ML-r²SCAN predicts that amorphous 96.9WO3·3.1Sc2O3 (remark: a learned potential made the glass) has a total dielectric constant (electronic + ionic) of 11. ML-r²SCAN gives amorphous 34.2HfO2·34.2SiO2·28ZrO2·3.6Al2O3 (remark: a learned potential made the glass) a total dielectric constant (electronic + ionic) of 13.